Estimated by a model fitted to DFT

Within ML-r2SCAN+rVV10, Mo3Ge(100) on top of Sb2Te2Se(0001) (remark: this method failed a lab check: work of separation) is found to have a work of separation of 2.07 J/m².
Within ML-r2SCAN+rVV10, P42/mnm RuO2(100) on Cmcm Hf3AlN(010) is found to have a work of separation of 5.73 J/m².
Within ML-r2SCAN+rVV10, Cmcm NiB(111) on Pnnm CuSe2(001) is found to have a work of separation of 1.54 J/m².
Within ML-r2SCAN+rVV10, Pm-3m ScAl3(110) on R-3 CaPtF6(01-12) (remark: this method failed a lab check: work of separation) is found to have a work of separation of 4.47 J/m².